These calculated values have been blurred a little, so none is exact.

For vacancy-assisted diffusion of substitutional fluorine on oxygen sites in zircon-type ZrSiO4 (I41/amd, q = +1) (remark: At the highest saddle the closed shell isn't the lowest electronic state), the max. E_TS over solute jumps expected from approximate HSE06 is 3.7 eV.
As for vacancy-assisted diffusion of substitutional nitrogen on silicon sites in 3C-SiC (F-43m, q = +1, unpaired electrons: 2) (remark: In r2SCAN a form with the empty site further from the guest, or the host further rearranged, lies up to 0.4 eV below the lowest compact form; In r2SCAN the search met a form with two or more host atoms on other elements' sites, 6.0 eV under the path's top; The r2SCAN search in 128 sites also met a path whose top is at only about 4.5 eV), the max. E_TS over solute jumps with approximate HSE06 comes out at about 5.54 eV.
What does approximate r2SCAN give for the max. E_TS over solute jumps of vacancy-assisted diffusion of substitutional selenium on germanium sites in Ge (q = -2)? about 0.8 eV.
According to approximate r2SCAN, the max. E_TS over solute jumps for vacancy-assisted diffusion of substitutional indium on tantalum sites in WC-type TaN (P-6m2) equals 1.82 eV.
The max. E_TS over solute jumps that approximate r2SCAN assigns to vacancy-assisted diffusion of substitutional titanium on zinc sites in ZnSe (q = 0) is about 1.22 eV.
The max. E_TS over solute jumps obtained with approximate r2SCAN for vacancy-assisted diffusion of substitutional zirconium on silver sites in Ag is 0.06 eV.
Entry for vacancy-assisted diffusion of substitutional sulfur on oxygen sites in garnet Y3Al5O12 (Ia-3d, q = +2): approximate r2SCAN max. E_TS over solute jumps = about 0.73 eV.
Our approximate r2SCAN estimate of the max. E_TS over solute jumps for vacancy-assisted diffusion of substitutional selenium on tellurium sites in ZnTe (q = 0) is 1.94 eV.
The value we adopt for the approximate r2SCAN max. E_TS over solute jumps of vacancy-assisted diffusion of substitutional chlorine on oxygen sites in bixbyite Sc2O3 (Ia-3, q = +1) (remark: At the lowest form or the saddle a carrier is only weakly bound, and spreads over much of the supercell) is about 2.25 eV.
Using approximate HSE06, we find that the max. E_TS over solute jumps for vacancy-assisted diffusion of substitutional zirconium on indium sites in bixbyite In2O3 (Ia-3, q = -2) is 3.07 eV.
For vacancy-assisted diffusion of substitutional silicon on gallium sites in GaSb (q = -2), we find the approximate HSE06 max. E_TS over solute jumps to be 2.3 eV.
In approximate r2SCAN, the max. E_TS over solute jumps associated with vacancy-assisted diffusion of substitutional tungsten on molybdenum sites in Mo is 1.61 eV.
[approximate r2SCAN] The max. E_TS over solute jumps for vacancy-assisted diffusion of substitutional platinum on nickel sites in Ni is 1.7 eV.
In the approximate r2SCAN description of vacancy-assisted diffusion of substitutional scandium on calcium sites in fluorite-type CaF2 (Fm-3m, q = -1), the max. E_TS over solute jumps is about 2.34 eV.
Property: max. E_TS over solute jumps; system: vacancy-assisted diffusion of substitutional oxygen on selenium sites in bulk 2H-WSe2 (P63/mmc, q = 0); approximate HSE06 value: about 3.41 eV.
